compound & symmetry & functional & bulk modulus B$_{0}$ [GPa] \\
\hline
triclinic Gd$_{2}$NCl$_{3}$ & P$\bar{1}$ & ML-r²SCAN+rVV10 & 46.3 \\